Learned estimates of DFT results for known or invented materials (not calculations).

Ge–Ga–W–O glass (16.4 at.% Ge, 13.3 at.% Ga, 4.4 at.% W and 65.9 at.% O) was studied in ML-r²SCAN with HSE06's shift (remark: a learned potential made the glass; this method failed a lab check), where its predicted E_g (Tauc) equals 4.39 eV.